Approximate values from a learned model for possibly hypothetical materials

| Compound | Symmetry | Method | Static dielectric constant |
|---|---|---|---|
| Na3Zn2SbO6 | No. 12 | ML-r2SCAN | 10.6 |